Surrogate-model predictions

AlN, Li–Ba complex (Li_i–Ba_Al) | ML-estimated HSE06 (remark: shallow levels aren't counted) | transition level above valence band (+1/0) 1.15 eV
monoclinic HfO2 (P21/c), Y on Hf's site next to interstitial N | surrogate HSE06 | binding energy (positive if they attract) (Y_Hf(-1) + N_i(0) → Y_Hf–N_i(-1)) 0.25 eV
Si, Fe–P complex (Fe_i–P_Si) | estimated HSE06 | binding energy (positive if they attract) (P_Si(+1) + Fe_i(0) + e⁻ → P_Si–Fe_i(0)) 0.01 eV
TiO2 (I41/amd), Y migration by the vacancy mechanism, anatase, on Ti's site, paired with a vacancy of Ti, charge -5 | surrogate r2SCAN | migration barrier 2.25 eV
baddeleyite (ZrO2), Ta–Sr complex (Ta_Zr–Sr_Zr) | ML-predicted HSE06 | binding energy (positive if they attract) (Sr_Zr(-2) + Ta_Zr(0) → Sr_Zr–Ta_Zr(-2)) 0.13 eV
theta-Al2O3, Zn–La complex (Zn_Al–La_Al) | surrogate HSE06 | binding energy (positive if they attract) (La_Al(0) + Zn_Al(0) → La_Al–Zn_Al(0)) 0.55 eV
rutile SnO2 (P4_2/mnm), Cu–vacancy complex (Cu_i–Va_Sn) | estimated HSE06 (remark: shallow levels aren't counted) | transition level above valence band (-2/-3) 2.83 eV
rhombohedral LiTaO3, diffusion of interstitial Sb, q = +1 | surrogate r2SCAN | migration barrier 1.09 eV
rutile GeO2, diffusion of interstitial vanadium, q = +2 | surrogate HSE06 | migration barrier 1.26 eV
Y2O3 (Ia-3), P migration by the interstitial mechanism, bixbyite, charge +5 | ML-estimated HSE06 | migration barrier 2.94 eV
h-BN, Ni–vacancy complex (Ni_i–Va_B) | ML-HSE06 | binding energy (positive if they attract) (Fermi level at the valence band's top) 3.37 eV
cubic In2O3, H–Be complex (H_i–Be_i) | ML-predicted HSE06 (remark: shallow levels aren't counted) | transition level above valence band (+3/+1) 2.42 eV
wurtzite GaN (P63mc), W on Ga's site next to a vacancy of Ga | ML-predicted HSE06 | binding energy (positive if they attract) (W_Ga(+2) + v_Ga(0) → W_Ga–v_Ga(+2)) 2.06 eV
zinc-blende SiC, Ge–B complex (Ge_Si–B_C) | surrogate HSE06 | binding energy (positive if they attract) (B_C(-1) + Ge_Si(0) → B_C–Ge_Si(-1)) 0.1 eV
hcp Co, Va_Co-mediated Si_Co diffusion | ML-predicted r2SCAN | migration barrier 0.8 eV
cubic BAs, vacancy–As complex (Va_As–As_B) | ML-HSE06 | binding energy (positive if they attract) (As_B(+1) + v_As(0) → As_B–v_As(+1)) 3.11 eV